Estimates, from a fitted model

Columns: ML-estimated shear modulus [GPa]; ML-estimated coefficient of thermal expansion [ppm/°C]; ML-estimated bulk modulus B [gigapascals]
manganese oxide (Mn3O) | 69, 16, 119
yttrium tin silicide (Y2SnSi2) | 43, 13, 75
BiSb (R3m) | 17, 12, 37.1
orthorhombic Al0.995Cu0.005HS2 (Pnma, No. 62) | 18, 13, 29.1
OScSi | 75, 9, 122
praseodymium iron arsenide (PrFeAs2) | 46, 14, 85
InNSiTi3 | 90, 10, 168
Cl8In2Mn | 8, 24, 16.6
intermetallic Sr5Bi3 | 20, 18, 33.5
tantalum niobium chromium sulfide (TaNbCr2S8) | 35, 11, 54
intermetallic Hf6Rh7Ga16 | 65, 12, 152
holmium manganese germanide (HoMnGe4) | 61, 14, 96
PSi2 | 44, 5.0, 56
Ni2GeSe4 (Pnma) | 30, 15, 71
AlGeO4Tl | 28, 7.6, 54
potassium lithium iodide (K2LiI3) | 7.0, 45, 13.9